Surrogate-model predictions

1. tetragonal Ta3B2 (111)/tetragonal chromium dioxide (101) junction: ML-estimated r2SCAN+rVV10 work of separation W_sep 4.4 J/m²